Rough figures, taken from calculations and perturbed at random.

Approximate r²SCAN puts the highest solute-jump saddle-point energy Esp for Hf-vacancy-assisted migration of Hf-site Sc in polar orthorhombic HfO₂ (5- charge state) (remark: The guest and the vacancy have formal charges of one sign, so they may repel, and be kept together only by the definition; The r2SCAN search in 96 sites also met a path whose top is at only about 2.2 eV) at 1.2 eV.
The short answer is that the approximate HSE06 highest solute-jump saddle-point energy Esp for Y-vacancy-assisted migration of Y-site Al in bixbyite Y₂O₃ (3- charge state) is 1.54 eV.
Approximate r²SCAN puts the highest solute-jump saddle-point energy Esp for Cl migration by the vacancy mechanism in SnO2 (P42/mnm, rutile, on O's site, paired with a vacancy of O, charge +3) at 1.19 eV.
Evaluating the highest solute-jump saddle-point energy Esp for Cd-vacancy-assisted migration of Cd-site Li in zinc-blende CdTe (3- charge state) (remark: The guest and the vacancy have formal charges of one sign, so they may repel, and be kept together only by the definition) with approximate HSE06 gives 0.76 eV.
Applied to Al-vacancy-assisted migration of Al-site In in zinc-blende AlAs (3- charge state), approximate HSE06 gives the highest solute-jump saddle-point energy Esp as 1.43 eV.
What does approximate r²SCAN give for the highest solute-jump saddle-point energy Esp of Ta-vacancy-assisted migration of Ta-site Ge in bcc Ta? about 0.7 eV.
The approximate r²SCAN data give the highest solute-jump saddle-point energy Esp for Ti migration by the vacancy mechanism in Ga2O3 (C2/m, β-phase, on Ga's site, paired with a vacancy of Ga, charge -2) as 2.81 eV.
